formula & symmetry & theory & estimated VBM–CBM gap [eV] \\
\hline
Cs6W2O9 & #12 & ML-GW (G0W0 from r²SCAN) & 5.4 \\
La3Mg2Nb3O14 & P1 & ML-DFT-HSE06 & 4.6 \\
InP2S6 & #146 & ML-DFT-HSE06 & 0.0 \\
Li6LaP3 & #157 & ML-DFT-HSE06 & 1.4 \\
MgGeS3 & #14 & ML-DFT-HSE06 & 3.3 \\
CaGeOCl & #164 & ML-QSGW & 2.4 \\
LiAgO2 & #131 & ML-G0W0 from HSE06 with spin-orbit coupling & 2.7 \\
V6CNb5 & #12 & ML-DFT-HSE06 & 0.0 \\
Rb2AgSbO4 & #123 & ML-DFT-HSE06 & 1.3 \\
Rb2NpZrO6 & #225 & ML-DFT-HSE06 & 3.7 \\
Ca2In3Sb3P4 & #186 & ML-HSE06 with spin-orbit coupling & 0.5 \\
Fe3Co2Ni3Au & Cm & ML-DFT-HSE06 & 0.0 \\
Tl2Ca(SeO3)2 & C2/m & ML-DFT-HSE06 & 3.4 \\
NaIO & #12 & ML-DFT-HSE06 & 2.5 \\
ScBe4C2N & P21/m & ML-DFT-HSE06 & 1.1 \\
ThSn2O6 & #162 & ML-DFT-HSE06 & 5.0 \\
AlO(IO3) & #62 & ML-DFT-HSE06 & 4.8 \\
ordered Rb0.25K0.75Cu3Se2 & #164 & ML-DD-r²SCANH with spin-orbit coupling & 2.3 \\
HoD3-type yttrium trihydride & - & ML-DFT-HSE06 & 0.2 \\
potassium lanthanum sulfide (KLaS2) & #166 & ML-DFT-HSE06 & 3.5 \\
SrRuF6 & #12 & ML-DFT-HSE06 & 2.6 \\
Cu2CdGeSe2Te2 & #31 & ML-DFT-HSE06 & 0.9 \\
Mg3Ni4As4 & #71 & ML-DFT-HSE06 & 0.0 \\
CsZnInF6 & Imma & ML-DFT-HSE06 & 5.3 \\
tungsten sulfoselenide (WSeS) & #164 & ML-GW (G0W0 from r²SCAN) & 1.3 \\
Ni6AuIn & P-6m2 & ML-DFT-HSE06 & 0.0 \\
La2NbIr4O9 & I4/m & ML-DFT-HSE06 & 0.0 \\
La3Te6P3Au2 & #129 & ML-DFT-HSE06 & 0.0 \\
AlSi3N5 & #80 & ML-DD-r²SCANH with spin-orbit coupling & 5.7 \\
K3MgRu2Te6 & #12 & ML-DFT-HSE06 & 0.0 \\
ordered K0.75Rb0.25Br & #139 & ML-DFT-HSE06 & 5.6 \\
HfTi2N4 & Fd-3m & ML-HSE06+D3 & 1.2 \\